crystal  space group  method  electron effective mass [m0]
SrCeRb₂F₈  Pmmm  ML-DFT-r2SCAN  35